Estimates, from a fitted model

Property summary for CrCuN: ML-estimated shear modulus, 95 GPa.
- KLa2CuSe4: ML-estimated bandgap ~ 1.41 electron volts
Keep in mind that the ML-estimated band gap of NaV2CrO7 is 1.89 electronvolts.
Key facts about LaNi0.94Pd0.06Zn
• ML-estimated electrical resistivity: 106 microhm-centimetres